Predictions of a model fitted to DFT for possibly hypothetical materials (not simulated directly):

## a-HfO2–Nb2O5–Sc2O3–ZrO2 (70.9 mol% HfO2, 23.4 mol% Nb2O5, 3.2 mol% Sc2O3, 2.5 mol% ZrO2)
ML-r2SCAN+rVV10 results
remark: a learned potential made the glass
formation energy: -3.39 eV/atom

## LuMnZn2Fe2O9 [P2_1/c]
ML-HSE results
mean electron mass: 2.14 electron masses

## AlGa2As3 [Cc], at 300 K
ML-r2SCAN+rVV10 results
isotopically pure lattice thermal conductivity: 35 W/(m K)

## BaCu2S2(001)/PbZrO3(100) interface, lattice match 2
ML-r2SCAN+rVV10 results
remark: this method failed a lab check
work of separation: 1.00 J/m²

## Sb(0001)/YF3(010) interface
ML-r2SCAN+rVV10 results
remark: this method failed a lab check
work of separation: 0.21 J/m²

## AgNbMoO6 [P-31c], Mo migration by the vacancy mechanism, charge: 2, path: the easiest
ML-r2SCAN on a learned potential's paths results
migration barrier: 2.15 eV

## ZnCN2 [P63/mmc], Si on N's site, in the growth that favours it most
ML-r2SCAN with HSE06 band edges results
remark: further charges may be stable
formation energy with Fermi level in mid gap: 7.25 eV

## ordered Hf0.5Ti0.5NI [Pmm2]
ML-r2SCAN+rVV10 results
predicted band gap: 0.53 eV

## Fe74Al23Si3 amorphous alloy (at.%)
ML-r²SCAN results
remark: a learned potential made the glass; the modulus is about 15% above a fully relaxed glass's
Young's modulus: 142 GPa

## LaScC [Pmmn], (001) surface
ML-r²SCAN results
work function: 2.48 eV

## CdZnTe2(001) covered by TiNi3
ML-r²SCAN results
interface energy: 1.26 J/m²

## CH4LaNaO7P2 [P2_1/c]
ML-r2SCAN+rVV10 results
predicted band gap: 5.66 eV

## amorphous Hf59Y41 oxide
ML-r2SCAN with HSE06's shift results
remark: a learned potential made the glass; this method failed a lab check
predicted Tauc gap: 5.49 eV

## amorphous Ca0.6Zr0.4O1.4/Ge insulator-semiconductor interface
ML-r2SCAN with hybrid band edges results
remark: a learned potential made the glass; this method failed a lab check
electron barrier: 2.56 eV

## In4GeSe8 [C2/m], pair of In_Ge and Ge_In antisite defects, charge: 0
ML-r²SCAN results
energy to exchange two nearby atoms: -0.02 eV

## BaPOF5 [Pbcm]
ML-r²SCAN results
remark: without LO-TO splitting
top optical phonon: 1115 cm⁻¹